Within ML-r2SCAN with HSE06 band edges, a Te-on-Zn antisite defect in Zn2TeS in P-4m2 (in the growth that favours it most) (remark: further charges may be stable) is found to have a formation energy at the VBM for charge state +2 of 1.43 eV.

Within ML-r²SCAN, a (110)-oriented surface of Ba4Tb6O13 in Iba2 (from the bulk band edges) (remark: 4f levels left out) is found to have a CBM depth below vacuum of 0.43 eV.

Pd5Mg in Cmmm was studied in ML-r²SCAN, where its lowest plasmon energy ħω_pl equals 10.7 eV.

Within ML-r2SCAN with HSE06 band edges, B on O's site in HfMo2O8 in C2/c (in the growth that favours it most) (remark: further charges may be stable) is found to have a formation energy at the VBM for charge state +2 of -1.11 eV.

A neutral N vacancy defect in Ti2NiN in P63/mmc (N-rich) was studied in ML-r²SCAN, where its Δμ_tot equals 0.00 μB.

Within ML-r²SCAN, Dy2YNi6 in P6/mmm is found to have a lowest plasmon energy ħω_pl of 11.1 eV.

LaYGeS4 in Pbcm was studied in ML-r2SCAN+rVV10, where its predicted band gap including spin-orbit coupling equals 1.16 eV.

ScNb8Fe7O32 in Pbcn was studied in ML-r2SCAN+U, where its μ_0M equals 0.003 T.